Surrogate-model predictions

ML-HSE06 gives selenium replacing an oxygen atom beside a Lu_Hf substitution in monoclinic HfO2 (P21/c) a pair binding energy at total charge +5 of 1.71 eV.